Surrogate-model predictions for materials that may not exist (not calculations):

Formula & Theory & Remark & Effective work function of the metal on the dielectric [eV] \\
\hline
Sn$_3$Y in contact with amorphous Al$_2$O$_3$ & ML-r2SCAN & a learned potential made the glass; this method failed a lab check & 3.87 \\
BiNb in contact with amorphous Al$_2$O$_3$ & ML-r2SCAN & a learned potential made the glass; this method failed a lab check & 4.42 \\
Ta3Cd on amorphous ZrO2 & ML-r2SCAN & a learned potential made the glass; this method failed a lab check & 3.86 \\
Ni3Al on amorphous HfSiO4 with 2 O/nm² between them & ML-r2SCAN & a learned potential made the glass; this method failed a lab check & 4.79 \\